* Tl2BaSnTe4 (space group P21212), temperature: 300: ML-r²SCAN+rVV10 Tr(κ_L)/3 of the isotopically pure material at 300 K (BTE, r2SCAN functional) 0.31 W m⁻¹ K⁻¹